Machine-learning estimates, not calculations

Q: What does ML-HSE06 give for one Mn atom in an interstitial position immediately neighbouring a single Be atom replacing Ga in α-GaN (remark: shallow levels aren't counted)?
A: The transition level for +2/+1 relative to the VBM is 1.4 eV.

Task: estimate the estimated HSE06 result for the Be_Zr-C_O pair in monoclinic ZrO2 (P21/c) (remark: shallow levels aren't counted).
Answer: transition level above valence band (+2/0) 3.57 eV

Task: estimate the surrogate HSE06 result for P on the C site next to a Pt_C substitution in diamond (C) (remark: shallow levels aren't counted).
Answer: transition level above valence band (+2/+1) 0.11 eV

Task: estimate the ML-estimated HSE06 result for B at a site normally held by C next to the Pd_C substitutional defect in 4H-SiC (remark: shallow levels aren't counted).
Answer: thermodynamic -1/-2 level above the valence band 2.5 eV

Task: estimate the ML-predicted HSE06 result for one Sn atom in place of a host Al atom next to one Cu atom in an interstitial position in α-Al2O3 (remark: shallow levels aren't counted).
Answer: transition level for 0/-2 relative to the VBM 7.39 eV

Task: estimate the ML-HSE06 result for a complex of the Be interstitial and Au on the Si sublattice at nearest-neighbour separation in diamond cubic Si (remark: shallow levels aren't counted).
Answer: 0/-1 level, VBM-referenced 0.78 eV

Q: What does ML-HSE06 give for one W atom in place of a host Hf atom directly beside C at a site normally held by Hf in monoclinic HfO2 (remark: shallow levels aren't counted)?
A: The thermodynamic charge transition level (+3/+2) from the valence band is 0.32 eV.

Q: What does ML-estimated HSE06 give for one Fe atom in place of a host Ga atom adjacent to the Hf-on-Ga substitution in β-Ga2O3 (remark: shallow levels aren't counted)?
A: The +1/0 thermodynamic level (from VBM) is 3.24 eV.

Q: What does estimated HSE06 give for the La_Zr substitutional defect and Ga on the O sublattice side by side in HfZrO4 (Pc) (an ordered alloy) (remark: shallow levels aren't counted)?
A: The transition level above valence band (+2/0) is 2.95 eV.

Task: estimate the estimated HSE06 result for a nearest-neighbor pair of an O_Si substitution and F at a N site in sinoite (Si2N2O) (remark: shallow levels aren't counted).
Answer: location of ε(-2/-3) above the valence band edge 5.85 eV

Q: What does estimated HSE06 give for a single Cu interstitial with the P-on-Ti substitution as its nearest neighbour in tetragonal SrTiO3 (remark: shallow levels aren't counted)?
A: The transition level above valence band (+3/+2) is 1.57 eV.

Task: estimate the estimated HSE06 result for F replacing an As atom next to the Al vacancy in zinc-blende AlAs (F-43m) (remark: shallow levels aren't counted).
Answer: ε(0/-1) − E_V 0.75 eV

Q: What does ML-HSE06 give for a vacancy on the W sublattice as a nearest neighbour of the La-on-W substitution in 2H-WSe2 (remark: shallow levels aren't counted)?
A: The ε(-1/-2) referenced to the valence band edge is 0.94 eV.

Q: What does estimated HSE06 give for a Cr_i interstitial paired with a Cu_i interstitial in α-quartz SiO2 (remark: shallow levels aren't counted)?
A: The position of the 0/-1 level above the VBM is 6.1 eV.

Task: estimate the ML-predicted HSE06 result for a single Zn atom replacing Al adjacent to As at a site normally held by N in 2H-AlN (remark: shallow levels aren't counted).
Answer: +1/0 level, VBM-referenced 1.41 eV

Q: What does ML-HSE06 give for a nearest-neighbor pair of a Na atom occupying a Ga site and In substituting for Ga in zinc-blende GaSb (remark: shallow levels aren't counted)?
A: The location of ε(-1/-2) above the valence band edge is 0.17 eV.